Surrogate-model predictions

- monoclinic hafnia, Mn replacing Hf next to the Li interstitial: estimated hybrid DFT (HSE06) complex binding energy (Mn_Hf (q = -3) + Liᵢ (q = +1) -> (Mn_Hf–Liᵢ) (q = -2), energy cost of separating the pair) 1.74 eV
- α-quartz silicon dioxide, C replacing O next to Ga replacing O: ML-estimated hybrid DFT (HSE06) (remark: shallow levels aren't counted) ε(2-/3-) − Ev 7.03 eV
- theta-aluminum oxide, Hf replacing Al next to Mo replacing Al: ML-predicted hybrid DFT (HSE06) (remark: shallow levels aren't counted) ε(-/2-) − Ev 6.18 eV
- MgO in Fm-3m, Na migration by the interstitial mechanism, rock-salt, charge +1: ML-DFT (r2SCAN) migration barrier 1.03 eV
- zinc-blende SiGe in F-43m, Mg on Si's site next to Sb on Si's site, an ordered alloy: ML-hybrid DFT (HSE06) (remark: shallow levels aren't counted) Ec − ε(0/-) 0.99 eV
- monoclinic ZrO2 in P21/c, Ca on Zr's site next to Hf on Zr's site: estimated hybrid DFT (HSE06) (remark: shallow levels aren't counted) ε(0/2-) − Ev 1.26 eV
- wurtzite aluminum nitride in P6₃mc, hexagonal, C replacing N next to a N self-interstitial: ML-predicted hybrid DFT (HSE06) complex binding energy (C_N (q = 0) + Nᵢ (q = +1) -> (C_N–Nᵢ) (q = +1), energy cost of separating the pair) 2.27 eV
- β-Si3N4 in P63/m, In on Si's site next to Sb on Si's site: ML-predicted hybrid DFT (HSE06) complex binding energy (neutral pair from neutral constituents, energy cost of separating the pair) 4.24 eV
- wurtzite gallium(III) nitride in P6₃mc, hexagonal, Cd replacing Ga next to Ta replacing Ga: surrogate hybrid DFT (HSE06) complex binding energy (neutral pair from neutral constituents, energy cost of separating the pair) 3.2 eV
- HZO (HfZrO₄) in Pc, monoclinic, Ca replacing Hf next to Si replacing Hf, compositionally ordered alloy: surrogate hybrid DFT (HSE06) complex binding energy (Ca_Hf (q = -2) + Si_Hf (q = -2) -> (Ca_Hf–Si_Hf) (q = -4), energy cost of separating the pair) -0.25 eV
- diamond cubic silicon in Fd-3m, cubic, Se substitutional next to the Fe interstitial: ML-hybrid DFT (HSE06) (remark: shallow levels aren't counted) ε(+/0) − Ev 0.76 eV
- bixbyite scandia, Sc vacancy defect next to the Li interstitial: ML-hybrid DFT (HSE06) complex binding energy (Vac_Sc (q = 0) + Liᵢ (q = +1) -> (Vac_Sc–Liᵢ) (q = +1), energy cost of separating the pair) 1.49 eV
- CaF2 in Fm-3m, Na on Ca's site next to S on F's site: ML-estimated hybrid DFT (HSE06) (remark: shallow levels aren't counted) ε(2+/0) − Ev 3.03 eV
- silicon carbide (SiC) in F-43m, cubic, vacancy-assisted diffusion of substitutional Sr on Si sites, 3C, q = +2: surrogate DFT (r2SCAN) migration barrier 5.5 eV
- cubic diamond (carbon), N substitutional next to the Cr interstitial: surrogate hybrid DFT (HSE06) complex binding energy (neutral pair from neutral constituents, energy cost of separating the pair) 3.58 eV
- wurtzite beryllia, Sb replacing Be next to the Cu interstitial: ML-hybrid DFT (HSE06) complex binding energy (neutral pair from neutral constituents, energy cost of separating the pair) 3.22 eV
- rhombohedral LAO in R-3c, rhombohedral, C replacing La next to C replacing O: surrogate hybrid DFT (HSE06) complex binding energy (neutral pair from neutral constituents, energy cost of separating the pair) 3.69 eV
- bixbyite indium(III) oxide in Ia-3, cubic, Ba replacing In next to Mg replacing In: ML-predicted hybrid DFT (HSE06) complex binding energy (Ba_In (q = +1) + Mg_In (q = 0) -> (Ba_In–Mg_In) (q = +1), energy cost of separating the pair) 1.29 eV
- CuAu-I ordered As₂GaIn in P-4m2, tetragonal, P replacing Ga next to Si replacing In, compositionally ordered alloy: ML-hybrid DFT (HSE06) complex binding energy (neutral pair from neutral constituents, energy cost of separating the pair) 0.15 eV
- 2H-molybdenum disulphide in P6₃/mmc, hexagonal, Sc replacing Mo next to Ti replacing Mo: surrogate hybrid DFT (HSE06) complex binding energy (Sc_Mo (q = -2) + Ti_Mo (q = -1) -> (Sc_Mo–Ti_Mo) (q = -3), energy cost of separating the pair) -0.63 eV
- h-boron nitride in P6₃/mmc, hexagonal, N vacancy defect next to the Cl interstitial: ML-predicted hybrid DFT (HSE06) complex binding energy (Vac_N (q = 0) + Clᵢ (q = 0) -> (Vac_N–Clᵢ) (q = 0), energy cost of separating the pair) 4.3 eV
- beta-Ga2O3 in C2/m, P on O's site next to Sr on Ga's site: surrogate hybrid DFT (HSE06) complex binding energy (P_O (q = +5) + Sr_Ga (q = -1) -> (P_O–Sr_Ga) (q = +4), energy cost of separating the pair) 2.61 eV
- zinc-blende cadmium telluride, Si replacing Cd next to the Fe interstitial: ML-predicted hybrid DFT (HSE06) complex binding energy (Fermi level at the valence band maximum, energy cost of separating the pair) -1.07 eV
- rutile stannic oxide, Be replacing Sn next to F replacing O: surrogate hybrid DFT (HSE06) complex binding energy (Be_Sn (q = 0) + F_O (q = +1) -> (Be_Sn–F_O) (q = +1), energy cost of separating the pair) 0.86 eV
- sinoite (disilicon dinitride oxide), Cu replacing Si next to Ga replacing N: ML-estimated hybrid DFT (HSE06) complex binding energy (Fermi level at the conduction band minimum, energy cost of separating the pair) -2.44 eV
- anatase (titania), Mg replacing Ti next to Na replacing Ti: surrogate hybrid DFT (HSE06) (remark: shallow levels aren't counted) ε(-/3-) − Ev 1.44 eV
- IGZO (InGaZnO₄) in P2/m, monoclinic, vanadium hopping between interstitial positions, ordered crystalline, q = +2: surrogate DFT (r2SCAN) migration barrier 1.09 eV
- ZB gallium(III) arsenide, As-on-Ga antisite defect next to Sc replacing Ga: ML-hybrid DFT (HSE06) complex binding energy (Fermi level at the valence band maximum, energy cost of separating the pair) 0.04 eV
- 2H-tungsten diselenide, Al replacing W next to Be replacing W: ML-hybrid DFT (HSE06) (remark: shallow levels aren't counted) ε(-/2-) − Ev 0.63 eV
- hafnium orthosilicate (HfSiO₄) in I4₁/amd, tetragonal, Be replacing Hf next to Cu replacing Si: ML-hybrid DFT (HSE06) (remark: shallow levels aren't counted) ε(2-/3-) − Ev 2.38 eV
- zinc-blende aluminum arsenide in F-43m, cubic, Li replacing Al next to Si replacing As: surrogate hybrid DFT (HSE06) complex binding energy (Fermi level in the middle of the gap, energy cost of separating the pair) -0.54 eV